These calculated values have been blurred a little, so none is exact

When the oxygen–yttrium complex (O(i)–Y(Al)) in sapphire (aluminium oxide) is calculated with approximate HSE06 hybrid DFT, the association energy for (Y(Al)-O(i)) (q = 0) formed from Y(Al) (q = 0) + O(i) (q = 0) (> 0 is attractive) is 0.48 eV.

When Bi on Si's site next to Se on Si's site in diamond cubic Si (Fd-3m) is calculated with approximate HSE06 hybrid DFT, the association energy for (Bi(Si)-Se(Si)) (q = 0) formed from Bi(Si) (q = 0) + Se(Si) (q = 0) (> 0 is attractive) is 1.47 eV.